## NiPt2Sn3 intermetallic (space group P63/mmc)
ML-DFT (r2SCAN) results
estimated bandgap: 0.00 eV

## iron telluride FeTe2 (space group Pnnm), N(Te) center, under the most favorable growth conditions for the defect
ML-r2SCAN with HSE06 band edges results
remark: further charges may be stable
formation energy ΔEf with the Fermi level at the center of the bandgap: 4.48 eV

## ScTi3InGe3Os5 (space group Pnma), scandium diffusing interstitially, path: the easiest
ML-r2SCAN on a learned potential's paths results
diffusion energy barrier: 1.05 eV

## monolayer BiOI on Rh(110)
ML-r2SCAN+rVV10 with HSE06 band edges results
remark: this method failed a lab check
Schottky barrier to the conduction band: -0.43 eV

## Mn2Pt3Cu intermetallic (space group Pmmm), (111) face
ML-DFT (r2SCAN) results
WF: 4.70 eV

## LaOBr(001)/Cu2CdSnTe4(001) interface
ML-r2SCAN+rVV10 with HSE06 band edges results
VBO (LaOBr − Cu2CdSnTe4): -2.94 eV

## LaNi2 intermetallic (space group Fd-3m)
ML-r2SCAN, quasi-harmonic to first order results
αV/3 at 300 K (r2SCAN): 14.6 ppm/K

## Ti3B16O6N16 (space group P-3)
ML-DFT (r2SCAN) results
ΔEf: -1.75 eV/atom

## hafnium tantalum carbide HfTa4C5 (space group I4/m), (110) face
ML-DFT (r2SCAN) results
WF: 3.31 eV

## copper zinc silicide Cu3Zn2Si (space group R-3m)
ML-DFT (r2SCAN) results
Drude plasma energy ħΩ_p: 6.44 eV

## cesium platinum sulfide CsPt2S3 (space group R-3m), S(i) center, under the most favorable growth conditions for the defect
ML-r2SCAN+rVV10 with HSE06 band edges results
remark: further charges may be stable
formation energy ΔEf with the Fermi level at the center of the bandgap: 1.30 eV

## ZrW2(100)/Te2SO7(010) interface
ML-r2SCAN+rVV10 results
remark: this method failed a lab check
work per unit area to separate the interface into two free surfaces: 2.43 J m-2

## ruthenium titanium oxide Ru7TiO16 (space group P1), Va(O) center
ML-DD-RSH-CAM results
remark: further charges may be stable
ε(1+/0) − Ev: 1.20 eV

## SiGe (Ge fraction 0.125)/Ge interface, pseudomorphic on GaAs(001)
ML-HSE06 + SOC results
remark: this method failed a lab check
CBO (Ge − Si0.875Ge0.125): 0.62 eV

## cadmium antimonide Cd3Sb2 (space group P42/nmc), (100) face
ML-r2SCAN+rVV10 results
WF: 4.47 eV

## Fe0.57Co0.15B0.2C0.08 metallic glass
ML-DFT (r2SCAN) results
remark: a learned potential made the glass
density: 7.39 g/cm³

## TlGeTe2 (space group P21/c), (112) surface
ML-r2SCAN+rVV10 results
VBM depth below vacuum: 4.77 eV

## Zn8Se3S5 (space group P-3)
ML-r2SCAN+rVV10 results
conduction-band effective mass: 0.192 m_0

## Ho4Ga2BSi2 (space group Cm)
ML-DFT (r2SCAN) results
remark: 4f levels left out
estimated bandgap: 0.00 eV

## LiAlO2 (space group P61)
ML-DFT (r2SCAN) results
conduction-band effective mass: 0.52 m_0

## Pu2OF4 (space group C2/c)
ML-r2SCAN+U results
remark: without LO-TO splitting
highest phonon wavenumber at q = 0 (without LO–TO splitting): 495 cm⁻¹

## strontium tin oxide SrSnO3 (space group Pm-3m), Va(O) center
ML-DD-RSH-CAM results
remark: further charges may be stable
ε(1+/0) − Ev: 3.82 eV

## a-Ba0.76Mg0.24Ox
ML-r2SCAN with HSE06's shift results
remark: a learned potential made the glass; this method failed a lab check
estimated optical band gap (Tauc): 3.71 eV

## Cs6OBr4 (space group R-3c), Va(O) center, under the most favorable growth conditions for the defect
ML-r2SCAN with HSE06 band edges results
remark: further charges may be stable
formation energy ΔEf with the Fermi level at the center of the bandgap: 0.05 eV